Machine-learning estimates, not calculations

a RuO2(110) [P4_2/mnm]/YZn(100) [Pm-3m] junction was studied in estimated r2SCAN+rVV10, where its ideal work of separation (W_sep) equals 5.24 J/m².

a CaAl4O7(100) [C2/c]/LaAlO3(0001) [R-3c] junction was studied in estimated r2SCAN+rVV10, where its ideal work of separation (W_sep) equals 2.05 J/m².

Within estimated r2SCAN+rVV10, a VB(111) [Cmcm]/NbGe2(10-10) [P6_222] junction is found to have an ideal work of separation (W_sep) of 3.86 J/m².

a SrMg2Bi2(0001) [P-3m1]/BeO(0001)A [P6_3mc] junction was studied in estimated r2SCAN+rVV10, where its ideal work of separation (W_sep) equals 1.52 J/m².

Within estimated r2SCAN+rVV10, P-4m2 InGaP2(001) [zincblende (100)] on Pnnm FeP2(101) is found to have an ideal work of separation (W_sep) of 1.95 J/m².

a LaSe(100) [Fm-3m]/LaB6(111) [Pm-3m] junction was studied in estimated r2SCAN+rVV10, where its ideal work of separation (W_sep) equals 1.16 J/m².

Within estimated r2SCAN+rVV10, a K(100) [Im-3m]/Cs(100) [Im-3m] junction is found to have an ideal work of separation (W_sep) of 0.17 J/m².

a TiAlN2(110) [P4/mmm] [rock salt (100)]/MoC(11-20) [P-6m2] junction was studied in estimated r2SCAN+rVV10, where its ideal work of separation (W_sep) equals 2.31 J/m².